Neural-network predictions.

Within ML-r2SCAN, Cs2HfCl6 (cesium hafnium chloride) (space group P-3m1) is found to have a static dielectric constant of 6.46.

The H interstitial in ordered Mg0.75Hg0.25S (space group P-43m) was studied in an ML model of the study of a defect (r²SCAN, against HSE06's band edges) (remark: further charges may be stable), where its defect's formation energy in mid-gap, under the growth that favours it equals 1.06 eV.

The (301) surface of InCr8 (space group I4/mmm) was studied in ML-r2SCAN, where its surface energy equals 2.00 J/m2.

AlSe3O9 (space group C2) was studied in ML-HSE06, where its estimated band gap equals 3.64 eV.

Ag1 Cd2 Sb3 Sn2 (space group I4/mmm) was studied in ML-r²SCAN+rVV10 (remark: without LO-TO splitting), where its highest zone-center phonon frequency equals 144 cm-1.

A (001) slab of Fe1 Si2 U1 (space group Cmcm) was studied in ML-r2SCAN, where its work function equals 3.99 eV.

Within ML-r²SCAN+rVV10, amorphous Ge90Ti10 oxide (remark: a learned potential made the glass) is found to have a formation energy of -1.85 eV/atom.

Within ML-r²SCAN+rVV10, Ba1 Mg1 P2 Sr1 (space group Cmc2_1) (temperature: 300) is found to have a mean lattice thermal conductivity with one isotope of each element at 300 K by the Boltzmann equation in r2SCAN of 2.83 W/(m K).

a MgPd(110)/tetragonal GeO2(100) junction, coincidence cell 2 was studied in ML-r²SCAN+rVV10 (remark: this method failed a lab check), where its work of separation equals 1.60 J/m².

single-layer BiOBr supported on Ir(100) was studied in ML-r²SCAN+rVV10, where its unrelaxed work of separation equals 0.71 J/m².

Gd8Mg5Rh6 (space group P4/mbm) was studied in ML-r2SCAN, where its bulk modulus equals 69 GPa.

Within ML-r²SCAN+rVV10, C6H4LiNS2 (space group P2_1/c) is found to have a mean electron effective mass of 4.2 m_e.